Estimates, from a fitted model

# ML-estimated fundamental gap [electronvolts]; ML-estimated volume per atom [Å³]
Si₀.₉Sn₀.₁ (Fd3̄m, No. 227) is 0.91 21
Mg0.2Ni0.8F2 (P212121) is 5.62 11.0
La₅As₂Se₉Cl₃ is 1.97 27
Sb₂Se₀.₈S₂.₂ is 1.46 25
LiTm₂AgSe₄ is 1.96 23
SrP2SO8 is 7.54 13.4
Ga₃Se₂NO₁₁ is 4.35 13.5
Cs₀.₆K₁.₄CdSe₂S₆ is 2.35 28